lithium plutonium oxide (Li3PuO4) (space group I4/mmm)
functional: ML-r2SCAN+U and HSE06
electronic permittivity: 4.1

Bi (0001)/Ta3N5 (110) stack
functional: ML-r2SCAN+rVV10 with HSE06 band edges
electron barrier: 0.5 eV

Ni2GeTe5 (space group R-3m)
functional: ML-r2SCAN+rVV10
shear modulus: 21 GPa

chromium manganese phosphide (CrMnP2) (space group Pmc21)
functional: ML-r2SCAN
shear modulus: 84 GPa

BaFe6Ge2 (space group P4/mmm)
functional: ML-HSE06
estimated band gap: 0.0 eV

CaSi3N4 (space group R-3m)
functional: ML-r2SCAN
shear modulus: 138 GPa

Mo4SiS8(100) (space group F-43m)
functional: ML-r2SCAN+rVV10
ionization potential: 5.1 eV

Zr-Pt-Ga-Bi compound Zr2Pt2GaBi (space group I-42d), Pb_Bi
functional: ML-r2SCAN with HSE06 band edges
remark: further charges may be stable
transition level above valence band (0/-1): 0.0 eV

lanthanum copper silicide (LaCu3Si2) (space group C2/m), (20-1) facet
functional: ML-r2SCAN
work function: 3.6 eV

GdAg2Sn5Bi2Te9 (space group P2/m)
functional: ML-r2SCAN+rVV10
plasma frequency: 2.5 eV

cesium rubidium calcium bromide (CsRb2CaBr5) (space group Immm)
functional: ML-HSE06
electronic permittivity: 2.6

1:2 ordered perovskite Ba3MgNb2O9 (10-12) on a hexagonal CdSe (11-20) substrate
functional: ML-r2SCAN+rVV10
remark: this method failed a lab check
work of separation: 0.7 J/m²

TeRhSb (space group F-43m), O_Sb
functional: ML-r2SCAN with HSE06 band edges
remark: further charges may be stable
transition level above valence band (+1/0): 0.3 eV

Ni (001)/NaCl (110) stack
functional: ML-r2SCAN+rVV10
remark: this method failed a lab check
work of separation: 0.7 J/m²

Zn3P4S (space group Pna21), neutral V_S, under sulfur-rich conditions
functional: ML-r2SCAN
defect formation energy: 3.6 eV

iridium silicide (Ir2Si) (space group I4/mcm), (001) facet
functional: an ML model of the study of adsorption in HSE06+D4 (starting from r2SCAN's structures)
adsorption energy of H by HSE06+D4: -0.9 eV